TiW(100) [bcc (100)]/Bi2Se3O10(11-1) interface
functional: ML-r²SCAN+rVV10 with HSE06 band edges
remark: this method failed a lab check
n-SBH: 1.29 eV

vanadium nitride (100)/K2HgO2(101) interface, fit 4
functional: ML-r²SCAN+rVV10 with HSE06 band edges
remark: this method failed a lab check
n-SBH: 0.94 eV

Fm-3m Ir(111) on C2/m Ca3V2O8(100)
functional: ML-r²SCAN+rVV10 with HSE06 band edges
remark: this method failed a lab check
n-SBH: 1.24 eV

scandium arsenide (100)/dicalcium stannide (001) interface
functional: ML-r²SCAN+rVV10 with HSE06 band edges
remark: this method failed a lab check
n-SBH: 0.62 eV

erbium arsenide (100)/strontium metasilicate (10-1) interface
functional: ML-r²SCAN+rVV10 with HSE06 band edges
remark: this method failed a lab check; 4f levels left out
n-SBH: 1.73 eV

MnGa(001)/indium oxide (100) interface
functional: ML-r²SCAN+rVV10 with HSE06 band edges
remark: this method failed a lab check
n-SBH: -0.32 eV

tantalum(110)/CaCd2P2(10-11) interface
functional: ML-r²SCAN+rVV10 with HSE06 band edges
remark: this method failed a lab check
n-SBH: 0.35 eV

R-3m Y2C(0001) on Fddd RuAl2(111)
functional: ML-r²SCAN+rVV10 with HSE06 band edges
remark: this method failed a lab check
n-SBH: 0.84 eV

silicon ditelluride (0001)/palladium diselenide (001) interface
functional: ML-r²SCAN+rVV10 with HSE06 band edges
remark: this method failed a lab check
n-SBH: 0.40 eV

P63/mmc Ti(10-11) on I41/amd ThSiO4(100)
functional: ML-r²SCAN+rVV10 with HSE06 band edges
remark: this method failed a lab check
n-SBH: 1.73 eV

indium(001)/cubic cadmium sulfide (100) interface
functional: ML-r²SCAN+rVV10 with HSE06 band edges
remark: this method failed a lab check
n-SBH: 0.32 eV

Zr2InN(0001)/titanium dioxide (112) (I41/amd) interface
functional: ML-r²SCAN+rVV10 with HSE06 band edges
remark: this method failed a lab check
n-SBH: 0.11 eV